formula	symmetry	theory	static dielectric constant ε0
MnGaGeO5	Pnnm	ML-r2SCAN+U, with HSE06's ε∞	8.5
Zn2SiS2	Cm	ML-r2SCAN and r2SCAN+rVV10	9.9
rhombohedral ordered SrSe0.5S0.5	R3m	ML-r2SCAN and r2SCAN+rVV10	10.3
Co4GeO8	C2/m	ML-r2SCAN	10.5
rhombohedral Sr2CdSn3P6S24	R-3m	ML-r2SCAN	10.0
rhombohedral AgTbO2	R-3m	ML-r2SCANh	10.1
monoclinic Sn3GeO5	P21	ML-r2SCAN and HSE06	25.7
monoclinic La2BiTa2NbO12	C2/c	ML-HSEsol	30.0
SrTa2Ti2Ga2CoO14	C2/c	ML-r2SCAN+U and HSE06	36.2
monoclinic Ag2ZnSiSe3S	Cm	ML-r2SCAN	9.7
monoclinic RbCr5S8	C2/m	ML-r2SCAN and r2SCAN+rVV10	13.1
Li2CoO3	Cmce	ML-r2SCAN+U and HSE06	13.5
CaLuInB4O10	P1	ML-r2SCAN	9.3
Ba4SrH10	R-3m	ML-r2SCAN	12.0
hexagonal BaPtO3	P63mc	ML-r2SCAN	13.2
cubic SrTiO3	Pm-3m	ML-HSEsol	151
monoclinic LaIn3O6	C2/c	ML-r2SCAN, with HSE06's ε∞	14.1
orthorhombic Rb5CuO3	Immm	ML-r2SCAN	9.6
triclinic TaNbC2O2F14	P-1	ML-r2SCAN	4.80
triclinic SrAl2Si6O16	P1	ML-r2SCAN	5.32
monoclinic Sr3Y4O9	Cc	ML-r2SCAN0	17.5
monoclinic Na2MgPt2O6	C2/m	ML-r2SCAN	8.8
Rb3TaO4	I-42m	ML-PBEsol+U	6.42
monoclinic SO3	P21/c	ML-r2SCAN	4.71
NiTeO4	P21/c	ML-r2SCAN+U and HSE06	10.4
Tl3Ag3Mo2WO12	P63mc	ML-r2SCAN	14.6
MnAg2SnSe2S2	C2	ML-r2SCAN and r2SCAN+rVV10	10.4
triclinic KCaGd4Zr2P3O19	P1	ML-r2SCAN	15.5
rhombohedral U4Sn5W6O40	R3	ML-r2SCAN	12.4
monoclinic Ba(SbN2)I	P21/m	ML-r2SCANh	13.0
orthorhombic LaHfNbO5	Pbca	ML-r2SCAN	20.0
Lu4HfO8	Cmcm	ML-r2SCAN	12.0